Within an ML model of the study of adsorption in HSE06 (starting from r2SCAN's structures), the SrPd2Ge2 (001) surface (I4/mmm, tetragonal) is found to have an adsorption energy of S by HSE06 of -1.9 eV. amorphous Hf40Ge40Mo20 oxynitride with 47% N was studied in ML-r2SCAN+rVV10 (remark: a learned potential made the glass), where its Young's modulus equals 130 GPa. Within ML-HSE06+SOC, In0.4375Al0.4375Ga0.125As/ZnSe on InP(001) (remark: this method failed a lab check) is found to have a hole barrier from the first layer into the second of 0.5 eV. the junction between In0.75Al0.1875Ga0.0625As0.75Sb0.25 and InxGa1−xAs (x = 0.3125) on GaP(001) was studied in ML-HSE06+SOC (remark: this method failed a lab check), where its hole barrier from the first layer into the second equals 0.4 eV. SrInSiN3 (Cc, monoclinic) was studied in ML-r2SCAN, where its shear modulus equals 69 GPa. Within ML-HSE06+SOC, the junction between ZnxCd1−xSe (x = 0.1875) and InP on In0.375Ga0.625As(001) (remark: this method failed a lab check) is found to have a hole barrier from the first layer into the second of -0.3 eV. Within ML-r2SCAN+rVV10, Ga3AsSe3 (R3m, rhombohedral) is found to have a bulk modulus of 52 GPa. Within ML-r2SCAN with HSE06's shift, amorphous 79.5SiO2·17.5Al2O3·3La2O3 (remark: a learned potential made the glass; this method failed a lab check) is found to have a predicted Tauc gap of 6.7 eV. Within ML-r2SCAN+rVV10, the MgSb2Se2S2 (01-15) surface (R-3m, rhombohedral) is found to have a surface energy of 0.4 J/m². amorphous Ga3As26Se40S31 was studied in ML-HSE06 (remark: a learned potential made the glass), where its predicted gap without tail states equals 2.3 eV. Within ML-r2SCAN+rVV10, bilayer YI3 (remark: this method failed a lab check) is found to have a work of separation of 0.17 J/m². Within ML-HSE06, BiNb6Cl18 (R-3, rhombohedral) is found to have an electronic permittivity of 5.4. Dilute-limit Cu incorporation in Al (aluminum) (P6_3/mmc, hexagonal) was studied in ML-r2SCAN, where its heat of solution from its element equals 0.0 eV. the BaCdSiTeO6 (31-1) surface (Cc, monoclinic) was studied in ML-r2SCAN+rVV10, where its ionization potential equals 5.8 eV. ordered ZrGa0.75Al0.25 (Pmm2, orthorhombic) was studied in ML-r2SCAN, where its formation energy equals -0.7 eV per atom. The (100) surface of MgZrRhIn (F-43m) was studied in ML-r2SCAN, where its adsorption energy of F by r2SCAN equals -2.4 eV.